Surrogate-model predictions

zinc-blende SiGe [F-43m], B on Si's site next to interstitial Ge, an ordered alloy | ML-predicted HSE (remark: shallow levels aren't counted) | transition level (+1/-1) above Ev: 0.85 eV
wurtzite GaN, complex of the N self-interstitial and Cd at the Ga position | estimated HSE | binding energy for Cd_Ga′ + Nᵢ× ⇌ (Cd_Ga-Nᵢ)′ (isolated defects minus complex): 0.18 eV
monoclinic HfO₂ [P2₁/c, no. 14], complex of Te at the O position and Lu at the Hf position | ML-HSE | binding energy for Fermi level at the host's own trapped hole's level (isolated defects minus complex): 1.48 eV
sinoite (Si₂N₂O), complex of an O-on-N antisite defect and Mg at the Si position | estimated HSE | binding energy for Mg_Si′′ + O_N• ⇌ (Mg_Si-O_N)′ (isolated defects minus complex): 3.07 eV